Calculated results with some random noise added

formula	symmetry	system	functional	remark	result
monoclinic hafnium dioxide	P21/c	N at an interstitial site neighboring H at an interstitial site (N_i–H_i)	approximate HSE06	H_i–N_i(-2) can rearrange into a lower defect; the host may rearrange around H_i–N_i(-2); the host may rearrange around H_i–N_i(-4); H_i–N_i(-4) may not be converged; H_i–N_i can rearrange into a lower defect	trap level E_t − E_v (-4/-2) 5.16 eV
wurtzite aluminum nitride	-	substitutional Ca impurity at the Al site neighboring a substitutional B impurity at the Al site (Ca_Al–B_Al)	approximate HSE06	-	complex binding energy for B_Al^+1 + Ca_Al^0 ⇌ (B_Al–Ca_Al)^+1 (positive if bound) 0.83 eV
wurtzite gallium(III) nitride	P63mc	substitutional Ge impurity at the Ga site neighboring a substitutional B impurity at the Ga site (Ge_Ga–B_Ga)	approximate HSE06	-	complex binding energy for B_Ga^0 + Ge_Ga^+1 ⇌ (B_Ga–Ge_Ga)^+1 (positive if bound) -0.03 eV
4H-silicon carbide	-	H at an interstitial site neighboring a substitutional Sc impurity at the Si site (H_i–Sc_Si)	approximate HSE06	-	complex binding energy for Fermi energy at mid-gap (positive if bound) 1.81 eV